Estimates for ideal, clean interfaces

Task: estimate the surrogate r2SCAN+rVV10 result for orthorhombic FeSe₂(010) covered by tetragonal Nb₅Te₄(110) (remark: this method failed a lab check: work of separation).
Answer: work of separation 0.6 J/m²

Q: What does surrogate r2SCAN+rVV10 give for I-42d MgGeAs2(001) on Pnma GeS(100)?
A: The work of separation is 0.5 J/m².

Task: estimate the surrogate r2SCAN+rVV10 result for P4132 Ta3Al2C(100) on Pnma Co2Si(001).
Answer: work of separation 4.2 J/m²

Task: estimate the surrogate r2SCAN+rVV10 result for tetragonal AgTaF₆(110) covered by hexagonal Nb₃S₄(10-10) (remark: this method failed a lab check: work of separation).
Answer: work of separation 1.1 J/m²